{"formula": "Pb3As2S8", "sg": "R-3c", "xc": "ML-r2SCAN meta-GGA", "estimated E_gap [eV]": 2.1}
{"formula": "LaY2Rh9", "sg": "R-3m", "xc": "ML-r2SCAN meta-GGA", "estimated E_gap [eV]": 0.0}
{"formula": "TlIn2SnO6", "sg": "P1", "xc": "ML-r²SCAN+U", "estimated E_gap [eV]": 0.5}
{"formula": "Y3Zn4Sn2", "sg": "C2/m", "xc": "ML-r2SCAN meta-GGA", "estimated E_gap [eV]": 0.0}
{"formula": "ordered Mg0.75Zn0.25Se", "sg": "I4_1/amd", "xc": "ML-r²SCAN+rVV10", "estimated E_gap [eV]": 1.7}
{"formula": "K4Ga2O3(O2)2", "sg": "C2", "xc": "ML-r2SCAN meta-GGA", "estimated E_gap [eV]": 3.2}
{"formula": "SrLa2Zn5Ni3", "sg": "Immm", "xc": "ML-r2SCAN meta-GGA", "estimated E_gap [eV]": 0.0}
{"formula": "Ba4CoTi2O10", "sg": "Cmce", "xc": "ML-r²SCAN+U", "estimated E_gap [eV]": 1.8}
{"formula": "Sr5La5Nb24B36", "sg": "R3m", "xc": "ML-r2SCAN meta-GGA", "estimated E_gap [eV]": 0.0}
{"formula": "Cu2Ge2Te3", "sg": "C222_1", "xc": "ML-r²SCAN+rVV10", "estimated E_gap [eV]": 0.1}
{"formula": "Ti4Ni8As7", "sg": "P-3m1", "xc": "ML-r2SCAN meta-GGA", "estimated E_gap [eV]": 0.0}
{"formula": "Y2Hf2MgAg2I", "sg": "Imma", "xc": "ML-r2SCAN meta-GGA", "estimated E_gap [eV]": 0.0}